Output of a DFT surrogate for real and hypothetical materials (not simulated directly).

## crystalline Mo3YN4/Al2O3 interface, with 2 interfacial O atoms per nm²
ML-r²SCAN results
remark: a learned potential made the glass
work of separation W_sep without relaxation: 2.85 J/m^2

## crystalline CdC on amorphous ZrO2
ML-r²SCAN results
remark: a learned potential made the glass
work of separation W_sep without relaxation: 1.22 J/m^2